Estimates, from a fitted model

Columns: ML-estimated static dielectric constant; ML-estimated enthalpy of formation from the elements [eV/atom]; ML-estimated coefficient of thermal conductivity [W/(m K)]
Cr₄La₂O₁₅ is 9.2 -2.3 2.10
Ba0.37Sr0.63TiO3 is 639 -3.5 4.33
SrSn(GeO₃)₃ is 8.7 -2.2 2.59
EuSbO4 is 13.6 -2.6 6.2
Ce₃Ta₃GaAgO₁₄ is 28.8 -3.1 1.72
SrMnNbNO₄ is 21.0 -2.4 1.90
Zn₃BeS₄ is 8.3 -1.1 7.0
Sb₀.₀₅Si₀.₉₅ is 12.4 -0.01 26.8
AgBiCrWO₈ is 29.2 -1.6 1.07
PrLiSe₂ is 19.3 -1.9 1.68
Ca₂Si₅CuO₁₃ is 6.9 -3.0 3.71
NaNdSnS₄ (P4/nmm) is 12.7 -1.4 1.23
Cs6MgBi2H14 is 8.6 -0.27 0.88
Sr2LaSbO6 is 17.8 -3.0 2.07
Zr3Ti2(SrO3)5 is 77 -3.6 4.45
SiHg₂O₄ is 9.2 -1.6 2.37
Sr₃MgO₄ is 13.3 -3.0 3.80
CoTi0.7Sn0.3O3 is 22.7 -2.2 2.84
SrFe(SO₄)₂ is 7.8 -2.1 2.19
Ba₁.₉₇Ca₀.₀₃TbSbCe₀.₀₁₈O₆.₀₄ is 19.9 -3.0 3.02
YRb₂F₅ is 6.3 -3.7 1.63
Ba₀.₇Sr₀.₃SnO₃ is 20.1 -2.6 3.80
TbTa2NbO9 is 33.1 -3.2 1.68
Li₉VZnPb₂O₁₂ is 12.3 -2.0 1.91
K₃SrSb₃F₁₄ is 9.4 -2.9 0.78
MgCa₂H₁₆Br₆O₈ is 7.2 -1.4 1.16
Sr₅NbAs₅ is 15.4 -1.2 1.34
LiPC is 5.6 0.13 6.2
Ca₂CoGe₂O₇ is 12.4 -2.4 2.35
SrZr₄(CoO₄)₃ is 25.7 -3.0 2.47
SrBr₂O₆ is 6.9 -0.8 1.63
Sr₅Nd₃B₃H₄O₁₆ is 13.3 -2.9 1.43